crystal, symmetry, theory, mean electron mass [m_e]
TlScS2, "Fddd, orthorhombic", ML-r2SCAN+rVV10, 0.77
Cs7RbBa4Pa4Se16, P21212, "ML-HSE06 with spin-orbit coupling where it matters, over all directions", 5.1